ML estimates (not first-principles results):

Formula  Theory  Interface energy [J/m²]
Si(001)/TaV₂ interface, with segregated Hf  ML-r²SCAN  0.0